Surrogate-model predictions

Formula  Symmetry  System  Theory  Result
C  Fd-3m  Si on C's site next to interstitial vanadium (V, which isn't a vacancy)  estimated hybrid DFT (HSE06)  complex binding energy (neutral pair from neutral constituents, positive means attraction) 0.7 eV
monoclinic HfO2  P21/c  one F atom in place of a host O atom paired with the P_O substitutional defect at nearest-neighbour distance  estimated HSE06  energy released by the reaction F_O(+1) + P_O(+3) → F_O–P_O(+4) -0.33 eV
silicon  -  first-neighbour pair formed by interstitial Mn and N at a site normally held by Si  ML-estimated HSE06  association energy for N_Si(0) + Mn_i(+1) → N_Si–Mn_i(+1) 1.86 eV
α-quartz SiO2  -  Sn_Si-C_i complex  ML-predicted HSE06  binding energy (positive if they attract) (between neutral defects) 1.06 eV
BN  F-43m  first-neighbour pair formed by substitutional Cu on the B site and a single C atom replacing B  ML-estimated HSE06  E_B (neutral) 5.32 eV
α-Al2O3  -  one As atom in place of a host Al atom next to a single B atom replacing Al  ML-estimated HSE06  energy released by the reaction As_Al(0) + B_Al(0) → As_Al–B_Al(0) 0.66 eV
4H-SiC  -  Mn_i interstitial beside oxygen in place of one carbon atom  surrogate HSE06  energy gain upon O_C(0) + Mn_i(0) → O_C–Mn_i(0) 1.75 eV
β-Si3N4  -  Sn on Si's site next to a vacancy of Si  surrogate HSE06  binding energy of the -2 complex 0.75 eV
beta-Ga2O3  C2/m  interstitial O atom adjacent to one Be atom in place of a host Ga atom  estimated HSE06  charge-conserving binding energy for Be_Ga(-1) + O_i(-2) → Be_Ga–O_i(-3) -0.6 eV
zinc-blende GaSb  -  single Si atom replacing Ga as a nearest neighbour of B occupying one Ga site  estimated HSE06  binding energy with the Fermi level at mid-gap -0.04 eV
hafnon, HfSiO4  -  Y in place of one Hf atom paired with a Na atom at an interstitial site  surrogate HSE06  fixed-charge binding energy (q = 0) 0.48 eV
wurtzite AlN  P63mc  O_N-Sn_Al complex  ML-predicted HSE06  binding energy (positive if they attract) (O_N(+1) + Sn_Al(+1) → O_N–Sn_Al(+2)) -0.88 eV
bixbyite Y2O3  -  Ca occupying one Y site in the first coordination shell of substitutional I on the O site  ML-estimated HSE06  stabilization energy of the pair in Ca_Y(-1) + I_O(+2) → Ca_Y–I_O(+1) 1.25 eV
diamond-cubic Ge  Fd-3m  O_i interstitial beside Bi replacing a Ge atom  surrogate HSE06  stabilization energy of the pair in Bi_Ge(+1) + O_i(0) → Bi_Ge–O_i(+1) 0.01 eV
zinc-blende GaAs  -  single Ba atom replacing Ga with Si at a site normally held by Ga as its nearest neighbour  ML-predicted HSE06  charge-conserving binding energy for Ba_Ga(-1) + Si_Ga(+1) → Ba_Ga–Si_Ga(0) 0.52 eV
InGaZnO4  P2/m  Se on O's site next to interstitial F, an ordered alloy  surrogate HSE06  binding energy (attraction positive) for Se_O(+2) + F_i(+1) → Se_O–F_i(+3) 1.92 eV
bixbyite In2O3  -  scandium atom occupying an indium site beside a nitrogen atom occupying an oxygen site  ML-HSE06  binding energy of the pair in charge state +3 0.43 eV
zinc-blende InP  F-43m  extra, interstitial Cr atom beside S substituting for P  surrogate HSE06  pair binding energy for a Fermi level at the conduction band's bottom 0.13 eV
wurtzite ZnO  -  nearest-neighbor pair of tantalum in place of one zinc atom and sulfur on the oxygen site  estimated HSE06  binding energy for S_O(0) + Ta_Zn(+1) → S_O–Ta_Zn(+1) -0.01 eV
MgO  Fm-3m  nearest-neighbor pair of a K interstitial and a missing O atom  surrogate HSE06  fixed-charge binding energy (q = +3) -0.62 eV
2H-MoS2  -  Sn_Mo-Y_Mo pair  surrogate HSE06  energy lowering upon pairing, Sn_Mo(-1) + Y_Mo(-2) → Sn_Mo–Y_Mo(-3) -0.44 eV
rhombohedral LaAlO3  -  Y atom occupying a La site beside Al on the La site  surrogate HSE06  binding energy associated with Al_La(0) + Y_La(0) → Al_La–Y_La(0) 0.05 eV
alpha-GaN  -  Mg on Ga's site next to interstitial Ni  ML-predicted HSE06  binding energy (attraction positive) for Mg_Ga(-1) + Ni_i(+2) → Mg_Ga–Ni_i(+1) 1.49 eV
hexagonal La2O3  -  Hf_La-Re_La pair  ML-HSE06  binding energy (positive if they attract) (between neutral defects) 0.92 eV